Sr$_{3}$Be on an amorphous Al$_{2}$O$_{3}$ substrate by ML-r2SCAN (remark: a learned potential made the glass; this method failed a lab check) → metal gate effective work function 3.3 eV
tetragonal Ti$_{2}$CsOSe$_{2}$ (P4/mmm) by ML-HSE06 → predicted band gap 0.1 eV
orthorhombic Zn$_{2}$GdSi$_{4}$ (Immm), (110) slab by ML-r2SCAN → surface formation energy 0.7 J/m²
1T-TaS$_{2}$/ML TiS$_{3}$ junction by ML-r2SCAN+rVV10 → work of separation without relaxation 0.3 J/m²